Surrogate-model predictions

We ran ML-r2SCAN+rVV10 on a tetragonal FePt(101)/hexagonal WSe2(0001) junction (remark: this method failed a lab check: work of separation) and found that its interfacial work of separation is 0.68 J/m^2.